Neural-network predictions.

tetragonal Al2CaSiS6 (P4/ncc), Cl_{S}, Δμ at the growth limit of lowest defect ΔHf by ML-r2SCAN with HSE06 band edges (remark: further charges may be stable) => formation energy with Fermi level in mid gap 0.86 eV
ZrSe3 monolayer/Ni (111) by ML-r2SCAN+rVV10 => unrelaxed work of separation 1.89 J/m²
Ta2CuIn4 (R-3m), neutral In vacancy, In-rich by ML-DFT-r2SCAN => defect formation energy 1.65 eV
trigonal TaAlO4 (P31m) by ML-DFT-HSE06 => estimated band gap 5.59 eV
non-crystalline As9S60Se31 by ML-r2SCAN with HSE06's shift (remark: a learned potential made the glass; this method failed a lab check) => estimated Tauc gap 1.95 eV
monoclinic GaHo2Si (P2_1/m) by ML-DFT-r2SCAN => shear modulus 64 GPa
amorphous Al2O3 with a Hf3Ta overlayer by ML-DFT-r2SCAN (remark: a learned potential made the glass) => unrelaxed work of separation 3.98 J/m²
Nb2MgC (P63/mmc) by ML-DFT-r2SCAN => plasma frequency 3.41 eV
orthorhombic Zn2Cs10Br2O27 (P2_12_12_1) by ML-G0W0 with spin-orbit coupling => estimated band gap 4.95 eV
amorphous Ga2O3 on Si3Ge by ML-r2SCAN with hybrid band edges (remark: a learned potential made the glass; this method failed a lab check) => electron barrier -0.42 eV
orthorhombic Mo2O3F (Imma) by ML-DFT-HSE06 => estimated band gap 0.16 eV
a-Mn84Ta16 by ML-DFT-r2SCAN (remark: a learned potential made the glass; the modulus is about 15% above a fully relaxed glass's) => Young's modulus 108 GPa